# Estimates from a network trained on simulations (not simulated directly)

When Mg$_3$CrN$_4$ (No. 31) is calculated with ML-r2SCAN (remark: without LO-TO splitting), the maximum zone-center phonon frequency (no LO-TO splitting) is 880 cm⁻¹.

When K$_3$Mo$_6$O$_{17}$ (No. 10) is calculated with ML-r2SCAN+U (remark: without LO-TO splitting), the maximum zone-center phonon frequency (no LO-TO splitting) is 880 cm⁻¹.

We ran ML-r2SCAN+U on Ca$_3$CoAlO$_6$ (No. 126) (remark: without LO-TO splitting) and found that its maximum zone-center phonon frequency (no LO-TO splitting) is 749 cm⁻¹.

When Zr$_4$Te$_8$F (No. 156) is calculated with ML-r2SCAN (remark: without LO-TO splitting), the maximum zone-center phonon frequency (no LO-TO splitting) is 282 cm⁻¹.

We ran ML-r2SCAN+rVV10 on Cu3Mo9P2S2O8 (P-3m1) (remark: without LO-TO splitting) and found that its maximum zone-center phonon frequency (no LO-TO splitting) is 697 cm⁻¹.

When Sr$_3$InGaSn$_2$ (No. 44) is calculated with ML-r2SCAN (remark: without LO-TO splitting), the maximum zone-center phonon frequency (no LO-TO splitting) is 214 cm⁻¹.

We ran ML-r2SCAN+U+rVV10 on CoNpF$_6$ (No. 12) (remark: without LO-TO splitting) and found that its maximum zone-center phonon frequency (no LO-TO splitting) is 556 cm⁻¹.

When BaMgSn$_2$Se$_6$ (No. 12) is calculated with ML-r2SCAN (remark: without LO-TO splitting), the maximum zone-center phonon frequency (no LO-TO splitting) is 267 cm⁻¹.

We ran ML-r2SCAN on Li$_3$Nb$_2$Al$_3$O$_{10}$ (No. 2) (remark: without LO-TO splitting) and found that its maximum zone-center phonon frequency (no LO-TO splitting) is 800 cm⁻¹.

When Na$_4$Pd$_3$Pt$_3$Se$_8$ (No. 4) is calculated with ML-r2SCAN (remark: without LO-TO splitting), the maximum zone-center phonon frequency (no LO-TO splitting) is 259 cm⁻¹.

When BaSr$_4$TlF$_{14}$ (No. 166) is calculated with ML-PBEsol+U (remark: without LO-TO splitting), the maximum zone-center phonon frequency (no LO-TO splitting) is 399 cm⁻¹.

When VHfF$_6$ (No. 148) is calculated with ML-r2SCAN+U (remark: without LO-TO splitting), the maximum zone-center phonon frequency (no LO-TO splitting) is 633 cm⁻¹.

When Mg2AlTaN4 (I-4) is calculated with ML-HSE06 (remark: without LO-TO splitting), the maximum zone-center phonon frequency (no LO-TO splitting) is 836 cm⁻¹.

We ran ML-r2SCAN+rVV10 on MgInPTe (No. 2) (remark: without LO-TO splitting) and found that its maximum zone-center phonon frequency (no LO-TO splitting) is 360 cm⁻¹.

When RbYO$_2$ (No. 166) is calculated with ML-r2SCAN (remark: without LO-TO splitting), the maximum zone-center phonon frequency (no LO-TO splitting) is 479 cm⁻¹.

We ran ML-r2SCAN on SbS$_2$F$_6$ (No. 14) (remark: without LO-TO splitting) and found that its maximum zone-center phonon frequency (no LO-TO splitting) is 752 cm⁻¹.